Values estimated by a neural network for known or invented materials.

Crystal & Space group & Case & Method & Remark & Result \\
\hline
a-SiO$_{2}$/a-HfO$_{2}$ interface with Cs–Na oxide interlayer (cation ratio 50:50) & - & - & ML-r2SCAN & a learned potential made the glass; this method failed a lab check; the HfO2 is largely crystalline & threshold shift -2.05 V \\
fcc silver(110)/cubic barium zirconate (100) & - & - & ML-r2SCAN+rVV10 with HSE06 band edges & this method failed a lab check & electron barrier 1.3 eV \\
Rb$_{2}$GeCO$_{3}$ & I2$_{1}$3 & nitrogen interstitial & an ML model of the study of a defect (r2SCAN, against HSE06's band edges) & further charges may be stable & defect's formation energy in mid-gap, under the growth that favours it 2.9 eV \\
NiSbTe & P2$_{1}$3 & neutral nickel monovacancy, Ni-rich & ML-r2SCAN & - & defect formation energy 1.1 eV \\
BeGa$_{2}$S$_{4}$ & I$\bar{4}$2m & - & ML-r2SCAN & - & electronic permittivity by r2SCAN 5.5 \\
Ba$_{2}$La$_{2}$Se$_{5}$ & Pnma & - & ML-HSE06 & - & estimated band gap 2.2 eV \\
GaCoAsSO$_{6}$ & C2/c & (001) slab, from the bulk band edges & ML-r2SCAN & - & ionization potential 6.7 eV \\
Ca$_{10}$Mg$_{5}$MnZn$_{2}$O$_{18}$ & P2/c & - & ML-HSE06 & - & estimated band gap 3.9 eV \\